These calculated values have been blurred a little, so none is exact

ferroelectric orthorhombic HfO2, magnesium replacing a hafnium atom beside aluminum replacing a hafnium atom / approximate HSE06 (remark: the host may rearrange around Al_Hf–Mg_Hf(0); the host may rearrange around Al_Hf–Mg_Hf(-1)) / thermodynamic charge transition level (0/-1) from the valence band 1.01 eV
hexagonal La2O3, Y on La's site next to Zr on La's site / approximate HSE06 (remark: a level of Zr_La(0) may be missing) / binding energy for all-neutral constituents -0.03 eV
HfZrO4 (space group Pc), Ta substituting for Hf with substitutional F on the O site as its nearest neighbour, an ordered alloy / approximate HSE06 / +2/+1 level relative to the VBM 4.07 eV
BN (space group P63/mmc), Al_int [+1], hexagonal / approximate HSE06 / long-range migration barrier (within the (0 0 1) plane) 0.01 eV
wurtzite GaN (space group P63mc), Cd_Ga-V_Ga pair / approximate HSE06 (remark: Cd_Ga–v_Ga can rearrange into a lower defect) / binding energy of the -3 complex -0.56 eV
diamond cubic Si (space group Fd-3m), Te occupying one Si site with the Ga-on-Si substitution as its nearest neighbour / approximate HSE06 / ε(+1/0) above the valence band maximum 1.05 eV
wurtzite AlN (space group P63mc), complex of Mg replacing an Al atom and a vacancy on the Al site / approximate HSE06 (remark: Mg_Al–v_Al can rearrange into a lower defect; v_Al can rearrange into a lower defect) / binding energy (positive if they attract) (Mg_Al(-1) + v_Al(-1) → Mg_Al–v_Al(-2)) -0.22 eV
wurtzite BeO (space group P63mc), single B atom replacing Be and the B-on-Be substitution side by side / approximate HSE06 / binding energy for E_F pinned at the valence band's top -0.59 eV